* CaHfNi₂BiSb in P-4m2, No. 115: ML-r²SCAN electron effective mass m* 0.77 mₑ
* PtSiO₃ in R-3, No. 148: ML-r2SCAN+U+rVV10 electron effective mass m* 2.10 mₑ
* LaSeF in Pnma, No. 62: ML-r²SCAN electron effective mass m* 0.91 mₑ
* Ba₃Fe₂IrO₉ in P-3m1, No. 164: ML-r2SCAN+U electron effective mass m* 2.72 mₑ
* Sr2Mg2Bi4S5O5 in P-1: ML-r2SCAN+rVV10 electron effective mass m* 0.42 mₑ
* LiMgBe2AlCd2S7 in Cm: ML-r2SCAN+rVV10 electron effective mass m* 0.33 mₑ
* Na₃Ag₂TcO₆ in Pc, No. 7: ML-r²SCAN electron effective mass m* 2.17 mₑ
* NaGaSi₂AgP₇ in R3m, No. 160: ML-r²SCAN electron effective mass m* 0.34 mₑ